Cu2CoAu3 (#166) by ML-r2SCAN meta-GGA => magnetisation 0.004 T
Mg3Ge2O7 (Cmc21) by ML-r2SCAN+U => transverse sound speed 4.64 km/s
Sr3MgSn2Au16 (#71) by ML-r2SCAN meta-GGA => transverse sound speed 1.145 km/s
SrSO4 (Pnma), (101) surface by ML-r2SCAN meta-GGA => filled surface states above valence top 0.409 eV